| formula | symmetry | method | shear modulus [GPa] |
|---|---|---|---|
| triclinic Hf$_{2}$Ti$_{3}$GeO$_{12}$ | No. 2 | ML-r2SCAN | 83 |
| Rh4Sn3Sc | Pm | ML-r2SCAN | 50 |